Estimated by a model fitted to DFT

Q: What does estimated HSE06 give for Re_i, q = +3 in InP (zinc-blende)?
A: The energy barrier for diffusion (excluding formation) is 1.72 eV.

Q: What does estimated HSE06 give for vacancy-assisted S on Se sites (with V_Se) in the +1 charge state in ZnSe (space group F-43m) (zinc-blende)?
A: The kinetic barrier to long-range diffusion is 1.94 eV.